Machine-learning estimates, not calculations

hexagonal Nb3S4(10-10) on top of tetragonal CaO2(001) | ML-predicted r2SCAN+rVV10 (remark: this method failed a lab check: work of separation) | work of separation: 3.04 J/m²
Pm-3m YPd3(111) on Pm-3m ScPd3(111) | ML-predicted r2SCAN+rVV10 | work of separation: 3.75 J/m²
trigonal Ta2C(0001) on top of hexagonal GaN(0001)A | ML-predicted r2SCAN+rVV10 (remark: this method failed a lab check: work of separation) | work of separation: 4.75 J/m²
Re(0001) deposited on orthorhombic perovskite-structured CaZrO3(001) | ML-predicted r2SCAN+rVV10 (remark: this method failed a lab check: a work of adhesion's change between two substrates) | work of separation: 1.61 J/m²
orthorhombic PtGe(011) on top of hexagonal Ta2AlC(0001) | ML-predicted r2SCAN+rVV10 | work of separation: 3.7 J/m²
cubic RhSi(100) on top of tetragonal Ca4P2O(001) | ML-predicted r2SCAN+rVV10 (remark: this method failed a lab check: work of separation) | work of separation: 2.07 J/m²
rhombohedral NiS(11-20) on top of rhombohedral Ba3As2O8(0001) | ML-predicted r2SCAN+rVV10 (remark: this method failed a lab check: work of separation) | work of separation: 0.41 J/m²
hexagonal ZnS(0001)A on top of trigonal HfS2(0001) | ML-predicted r2SCAN+rVV10 | work of separation: 0.07 J/m²
tetragonal Mo5Si3(100) on top of orthorhombic MgTi2O5(001) | ML-predicted r2SCAN+rVV10 (remark: this method failed a lab check: work of separation) | work of separation: 1.76 J/m²
Fm-3m PbF2(110) on P63/mmc MoSe2(0001) | ML-predicted r2SCAN+rVV10 | work of separation: 0.28 J/m²
monoclinic LuNbO4(010) on top of tetragonal HfO2(100) | ML-predicted r2SCAN+rVV10 | work of separation: 1.14 J/m²
tetragonal OsAl2(001) on top of rhombohedral SmSI(0001) | ML-predicted r2SCAN+rVV10 | work of separation: 0.42 J/m²
P-6m2 WN(10-10) on Fm-3m ZrO2(110) | ML-predicted r2SCAN+rVV10 (remark: this method failed a lab check: work of separation) | work of separation: 0.84 J/m²
rhombohedral LiCoO2(10-14) on top of monoclinic Ga2Se3(010) | ML-predicted r2SCAN+rVV10 | work of separation: 0.54 J/m²
I4/mmm TiAl3(101) on C2/c GdNbO4(010) | ML-predicted r2SCAN+rVV10 (remark: this method failed a lab check: work of separation) | work of separation: 1.66 J/m²
rhombohedral BaGeF6(11-20) on top of cubic BP(110) | ML-predicted r2SCAN+rVV10 | work of separation: 0.24 J/m²
tetragonal Sn(100) on top of orthorhombic Nb2C(100) | ML-predicted r2SCAN+rVV10 | work of separation: 2.88 J/m²
orthorhombic Nb2B3(010) on top of tetragonal Cs2HgO2(001) | ML-predicted r2SCAN+rVV10 (remark: this method failed a lab check: work of separation) | work of separation: 0.44 J/m²
cubic BaSnO3(110) on top of tetragonal BiOBr(001) | ML-predicted r2SCAN+rVV10 | work of separation: 0.38 J/m²
K(110) deposited on Zr-terminated orthorhombic perovskite-structured SrZrO3(010) | ML-predicted r2SCAN+rVV10 (remark: this method failed a lab check: a work of adhesion's change between two substrates) | work of separation: 0.64 J/m²
Immm V3B4(001) on P42/nmc HgI2(001) | ML-predicted r2SCAN+rVV10 (remark: this method failed a lab check: work of separation) | work of separation: 1.54 J/m²
hexagonal Nb3Te4(10-10) on top of cubic Cu3NbS4(100) | ML-predicted r2SCAN+rVV10 (remark: this method failed a lab check: work of separation) | work of separation: 1.06 J/m²
monoclinic ZrTe3(001) on top of cubic ScPd3(100) | ML-predicted r2SCAN+rVV10 | work of separation: 1.95 J/m²
Ce(111) deposited on fluorite-structured CoSi2(110) | ML-predicted r2SCAN+rVV10 (remark: this method has passed no lab check, and failed one on pairs that react) | work of separation: 3.51 J/m²